Output of a DFT surrogate for known or invented materials (not simulated directly).

ML-r2SCAN gives tetragonal PtPd3Ca2 (P4mm) a plasma frequency ωp of 4.07 eV.

ML-r2SCAN gives Zr2Zn3CrPd2 (P4/mbm) a plasma frequency ωp of 2.85 eV.